Surrogate-model predictions

1. hexagonal Ba$_3$BeSb$_2$O$_9$ (P6$_3$/mmc, #194), at 300 kelvin: ML-r²SCAN frequency at 50% cumulative lattice thermal conductivity 56.8 cm⁻¹
2. triclinic C$_{18}$H$_{16}$MnBi$_5$O$_4$ (P$\bar{1}$, #2): ML-r2SCAN+rVV10 phonon contribution to the Helmholtz free energy (T = 200 K) 173.1 meV atom⁻¹
3. triclinic Cs$_6$CuLu$_4$O$_{10}$ (P$\bar{1}$, #2): ML-r2SCAN shifted to the HSE06 gap long-wavelength birefringence 0.071
4. monoclinic Cd$_2$CoSnBr$_8$ (C2, #5): ML-r2SCAN with spin–orbit coupling r2SCAN+SOC band gap 1.48 eV